- orthorhombic Br3I11Nd6S4Tl2 (Pmm2), (010) slab: ML-r²SCAN+rVV10 (remark: 4f levels left out) ionization potential 6.27 eV
- trigonal Ge5Ra4Te11 (P3_112), (0001) slab: ML-r²SCAN+rVV10 ionization potential 4.89 eV